# Learned estimates of DFT results (not simulated directly)

Hf3Ca5RaO13 (No. 12) | ML-DFT-r2SCAN | ε(0) 21.8
Rh2TeB2 (No. 65) | ML-DFT-r2SCAN | plasma frequency ω_p 4.53 eV